Just to confirm, the room-temperature ML-estimated relative permittivity of YZrNbS6 is 58.
Take the ML-estimated dielectric constant of Ba3Ta2CuGeO11 to be 12.6.
<!-- GdCrS3 ML-estimated static dielectric constant: 24 -->
Hint: ZrCuNb2O8 has an ML-estimated zero-frequency dielectric constant of 30.1.
Ba2MnGe2O7, ML-estimated static dielectric constant: 9.3 (RT)
RT ML-estimated dielectric constant of BTiTaO6: 69
The ML-estimated zero-frequency dielectric constant of FeRh2S4 is of order 20.0.